Estimates for ideal, clean interfaces

We ran ML-estimated r2SCAN+rVV10 on Pm-3m LaB6(111) on P63/mmc Ti2AlC(0001) and found that its interface separation energy is 3.56 J m-2.
We ran ML-estimated r2SCAN+rVV10 on PtTe(0001) (R3̄m) with a HfMo₂(111) (Fd3̄m) overlayer and found that its interface separation energy is 2.57 J m-2.